However they are worded, all statements below give machine-learned estimates of the named method's results, not calculations or measurements. Some random noise has been added.

[ML-estimated r2SCAN+rVV10] The relaxed work of separation (cost per unit area of detaching the film, with the impurity on the more favourable face) for the TiN(001)/baddeleyite-type HfO2(111) junction incorporating 8.2e14 atoms/cm² of N (remark: this method failed a lab check: a work of adhesion's change between two substrates) is about 0.6 J/m².
ML-estimated HSE06 predicts the trap binding energy (last interstitial only, all species neutral, positive if trapped) for an extra F atom between lattice sites bound to a vacancy decorated with two In on adjacent substitutional sites in germanium to be 2.0 eV.
The predicted interstitial trapping energy for a single O interstitial held at the dopant-decorated vacancy Mg4V in Si (remark: all defects neutral), using ML-estimated HSE06, is 3.76 eV.
Method: ML-estimated r2SCAN+rVV10; property: relaxed adhesion energy (work per area to split the interface, minimized over which surface keeps the impurity); structure: the interface between Al3Sc(111) and TiSi2(001) (C49 structure) containing 1.3e15 Cl atoms per square centimetre (remark: this method has passed no lab check, and failed one on pairs that react); value: 0.4 J/m².
As for an extra Cl atom between lattice sites next to the Si-on-Se substitution in zinc-blende ZnSe, the binding energy (drop in energy from two distant neutral defects to one neutral pair) with ML-estimated HSE06 comes out at 2.6 eV.
Evaluating the best-site segregation energy (interface minus semiconductor interior) for one C atom in an interstitial position at the boundary between Si(111) and a film of WB2 (remark: an idealized interface) with ML-estimated r2SCAN gives -2.8 eV.
If ML-estimated HSE06 is used for a complex of interstitial Cu and Zr substituting for Ge at nearest-neighbour separation in Ge (Fd-3m), the resulting binding energy (separated minus paired, all defects neutral) is 2.5 eV.
The ML-estimated HSE06 value of the interstitial binding energy (relative to the existing neutral cluster and a distant neutral interstitial, positive if bound) for a single Li interstitial attached to a monovacancy with three B substituted in its first shell in Ge (Fd-3m) is about 2.09 eV.
This section concerns a single Bi atom replacing Sr in the first coordination shell of an interstitial Fe atom in tetragonal SrTiO3, whose pair binding energy (neutral charge states, negative if unbound) in ML-estimated HSE06 is about 1.38 eV.
For Pd(001) on C-ended tungsten carbide-type WC(0001) with O impurities at 3.4e14 cm⁻² trapped beneath the film (remark: not checked against measurements), we find the ML-estimated r2SCAN separation energy per unit area (after relaxation, impurity kept on the side that minimizes the energy) to be about 3.2 J/m2.
When an interstitial Au atom and the Se-on-Ge substitution in adjacent positions in the germanium lattice is treated with ML-estimated HSE06, the pair binding strength (energy by which the neutral pair lies below its separate neutral constituents) is 1.2 eV.
The ML-estimated r2SCAN+rVV10 functional places the interfacial work of separation for Ni(001) in contact with MgTiO3(10-14) (ilmenite structure) across an interface containing an amount of C equivalent to 1/4 ML (remark: this method failed a lab check: a work of adhesion's change between two substrates) at about 1.2 J/m2.
For the complex formed when an extra Pt atom between lattice sites joins a complex of one vacancy and three S on adjoining lattice sites in silicon (remark: all defects neutral), the interstitial trapping energy expected from ML-estimated HSE06 is 1.9 eV.
Going by ML-estimated HSE06, the capture energy (drop in energy on adding one neutral interstitial to the neutral cluster) for germanium containing one Mn atom in an interstitial position attached to the Be2V cluster should be about 2.5 eV.
The short answer is that the ML-estimated HSE06 defect-pair binding energy (all species neutral, positive for attraction) for interstitial Nb as a nearest neighbour of the Mg_Ga substitutional defect in GaP (F-43m) is 2.31 eV.
The ML-estimated r2SCAN number for the relaxed adhesion energy (work per area to split the interface, minimized over which surface keeps the impurity) of Al3Sc(111) on Zr-ended ZrB2(0001) (aluminium diboride structure) with H at an areal density of 12.4 nm^-2 between them (remark: not checked against measurements) is 1.3 J/m².
For SiGe, ordered as zinc blende (the real alloy is random) with the Co_i defect sitting right next to the Na_Si substitutional defect (remark: all defects neutral), we find the ML-estimated HSE06 defect-defect binding energy to be about 2.2 eV.
The dopant segregation energy (best interface site relative to the semiconductor interior, negative if the interface is preferred) for the Ru_i defect at the buried interface of Au-covered Si(111) (remark: an idealized interface), according to ML-estimated r2SCAN, is -1.51 eV.
